amorphous Hf46Si31Al23 oxide / ML-r2SCAN+rVV10 (remark: a learned potential made the glass) / Young's modulus: 115 GPa